These calculated values have been blurred a little, so none is exact.

Approximate r2SCAN meta-GGA metastable (4+/3+) CTL above the VBM for O on C's site next to S on C's site in 4H-SiC (P63mc) (remark: O_C–S_C(+4) may not be converged): about 0.78 eV.
According to approximate HSE06 hybrid DFT, the metastable (+/0) CTL above the VBM for Si on Ge's site next to interstitial H in diamond-cubic Ge (Fd-3m) equals about 0.69 eV.
Our approximate r2SCAN meta-GGA estimate of the metastable (2+/+) CTL above the VBM for a defect pair of C incorporated on the N sublattice and P incorporated on the N sublattice (CN–PN) in gallium mononitride (GaN) is about -0.39 eV.
The predicted metastable (2+/+) CTL above the VBM for a defect pair of Hf incorporated on the Zr sublattice and an O self-interstitial (Hf_Zr–O_i) in m-zirconium(IV) oxide, using approximate HSE06 hybrid DFT, is about 1.21 eV.
The metastable (2+/+) CTL above the VBM obtained with approximate r2SCAN meta-GGA for Sc on Mg's site next to interstitial H in MgO (Fm-3m) is 4.55 eV.
Note on a defect pair of Ge incorporated on the La sublattice and Ge incorporated on the La sublattice (GeLa–GeLa) in A-type lanthanum sesquioxide: metastable (2+/+) CTL above the VBM with approximate r2SCAN meta-GGA is 3.41 eV.
The predicted metastable (3+/2+) CTL above the VBM for a defect pair of S incorporated on the C sublattice and a H interstitial (S_C–H_i) in 4H-carborundum (remark: S_C–H_i(+3) is lower with its parts further apart), using approximate r2SCAN meta-GGA, is 1.01 eV.
If you need the metastable (2+/+) CTL above the VBM for a defect pair of C incorporated on the P sublattice and Mg incorporated on the In sublattice (CP–MgIn) in indium monophosphide (InP) (remark: the host may rearrange around C_P–Mg_In(+2)), approximate HSE06 hybrid DFT gives 0.2 eV.
According to approximate HSE06 hybrid DFT, the metastable (-/2-) CTL above the VBM for La on Hf's site next to La on Hf's site in HfO2 (Pca21) equals about 1.4 eV.
For F on O's site in ZrSiO4 (I41/amd), the metastable (+/0) CTL above the VBM expected from approximate HSE06 hybrid DFT is about 5.38 eV.
The approximate HSE06 hybrid DFT functional places the metastable (-/2-) CTL above the VBM for a defect pair of Mg incorporated on the Hf sublattice and Y incorporated on the Zr sublattice (MgHf–YZr) in hafnium zirconate (HfZrO4) (Pc, ordered alloy phase) at 1.50 eV.
